Estimates for ideal, clean interfaces

formula & theory & remark & interfacial work of separation [J/m2] \\
\hline
Fm$\bar{3}$m NdS (100) on top of F$\bar{4}$3m CdTe (100) & surrogate r2SCAN+rVV10 & this method failed a lab check: work of separation & 0.7 \\
P4/mmm FePd (101) on top of P6$_{4}$22 TaSi$_{2}$ (10$\bar{1}$1) & surrogate r2SCAN+rVV10 & - & 3.6 \\
Fm$\bar{3}$m Ir$_{2}$P (111) on top of P2/c YTaO$_{4}$ (010) & surrogate r2SCAN+rVV10 & this method failed a lab check: work of separation & 0.9 \\
P63/mmc Cd(10-10) on I41/amd NbBO4(100) & surrogate r2SCAN+rVV10 & this method failed a lab check: work of separation & 0.8 \\
Pnma TiSi (001) on top of P6$_{3}$/mmc Lu (10$\bar{1}$1) & surrogate r2SCAN+rVV10 & - & 3.2 \\
I4/mcm Zr$_{2}$Si (101) on top of P4/mmm MnIr (112) & surrogate r2SCAN+rVV10 & - & 4.1 \\
Pm-3m TiRe(110) on C2/c SnNb2O6(100) & surrogate r2SCAN+rVV10 & this method failed a lab check: work of separation & 1.5 \\
Pm$\bar{3}$m HoRh (110) on top of Fm$\bar{3}$m SrF$_{2}$ (110) & surrogate r2SCAN+rVV10 & this method failed a lab check: work of separation & 0.8 \\
P6$_{3}$/mcm Hf$_{5}$Ge$_{3}$ (10$\bar{1}$0) on top of I4/mmm TaNi$_{2}$ (001) & surrogate r2SCAN+rVV10 & - & 4.6 \\
P6$_{3}$/mmc Zr (10$\bar{1}$0) on top of Pna2$_{1}$ CdP$_{2}$ (110) & surrogate r2SCAN+rVV10 & this method failed a lab check: work of separation & 2.8 \\
R$\bar{3}$c NdAlO$_{3}$ (10$\bar{1}$4) on top of F$\bar{4}$3m InP (110) & surrogate r2SCAN+rVV10 & - & 0.8 \\
P$\bar{6}$m2 TaN (10$\bar{1}$0) on top of P4$_{2}$/mnm SnO$_{2}$ (100) & surrogate r2SCAN+rVV10 & this method failed a lab check: work of separation & 0.9 \\
Fm$\bar{3}$m CaSe (100) on top of F$\bar{4}$3m ZnSe (110) & surrogate r2SCAN+rVV10 & - & 0.3 \\
Cmcm LaRh (010) on top of Cmcm ScSi (001) & surrogate r2SCAN+rVV10 & - & 1.4 \\
Fm$\bar{3}$m Pt (100) on top of Pnnm CaCl$_{2}$ (010) & surrogate r2SCAN+rVV10 & this method failed a lab check: work of separation & 0.8 \\
P6/mmm HfB$_{2}$ (10$\bar{1}$1) on top of P6$_{3}$22 Ni$_{3}$N (10$\bar{1}$1) & surrogate r2SCAN+rVV10 & - & 5.1 \\